Rough figures, taken from calculations and perturbed at random

Crystal  Symmetry  Case  Functional  Result
HfO2  Pca21  +2 state of Mg on interstitial sites, polar orthorhombic  approximate HSE06  migration energy (along [0 0 1]) 2.51 eV
Al2O3  -  N on O moving with a neighbouring V_O, q = +1, θ-phase  approximate HSE06  kinetic barrier to long-range diffusion (along [0 1 0]) 3.37 eV